These calculated values have been blurred a little, so none is exact

Task: estimate the approximate HSE06 result for a S_O substitution next to a S_O substitution in monoclinic HfO2 (remark: S_O–S_O(+6) may not be converged; the host may rearrange around S_O–S_O(+6); a level of S_O–S_O may be missing).
Answer: energy released by the reaction S_O(+2) + S_O(+4) → S_O–S_O(+6) -0.16 eV

Task: estimate the approximate HSE06 result for a complex of Zn on the Si site and an extra, interstitial F atom in diamond cubic Si [Fd-3m].
Answer: binding energy for Zn_Si(-2) + F_i(+1) → Zn_Si–F_i(-1) 1.46 eV

Task: estimate the approximate HSE06 result for substitutional As on the N sublattice beside As on the N site in wurtzite GaN.
Answer: binding energy of the +2 complex 1.33 eV